Predictions of a model fitted to DFT (not calculations)

## NbN/CdSe(0001) interface
ML-r2SCAN results
interface energy: 0.08 J/m^2

## SnSe (space group Pnma), Se migration by the vacancy mechanism, charge: -2, path: the easiest
ML-HSE06 on a learned potential's paths results
barrier height for migration: 0.64 eV

## MoSi2N4 monolayer in contact with Ni(110)
ML-r2SCAN+rVV10 with HSE06 band edges results
remark: this method failed a lab check
n-type Schottky barrier height: 0.00 eV

## GaSb glass (atomic ratio Ga:Sb = 89:11)
ML-r2SCAN+D3 results
remark: a learned potential made the glass
per-atom formation energy: -0.46 eV per atom

## ScVO4(101)/SnF3(100)
ML-r2SCAN+rVV10 with HSE06 band edges results
valence band offset (film relative to the substrate): -0.58 eV

## Zr–Hf–Zn–O glass (15.3 at.% Zr, 15 at.% Hf, 4.5 at.% Zn and 65.2 at.% O)
ML-r2SCAN+rVV10 results
remark: a learned potential made the glass
energy of formation ΔE_f: -3.51 eV per atom

## CoNi6W (space group No. 12)
ML-r2SCAN results
predicted electronic band gap: 0.00 eV

## WAg6Ni (space group P4/mmm)
ML-r2SCAN results
shear modulus of elasticity: 37.4 GPa

## MoO6Sn2 (space group No. 136)
ML-r2SCAN+U+rVV10 results
bulk elastic modulus: 225 GPa

## rock salt-type NaCl(001)–Al3Sc(111) interface
ML-r2SCAN+rVV10 with HSE06 band edges results
n-type Schottky barrier height: 2.80 eV

## CrTi2O2(PO4)2 (space group P21/c), (010) surface, from the bulk band edges
ML-HSE06 results
ionisation energy: 5.86 eV

## Po2Te (space group No. 5)
ML-r2SCAN results
remark: without LO-TO splitting
top zone-centre optical mode: 135 cm^-1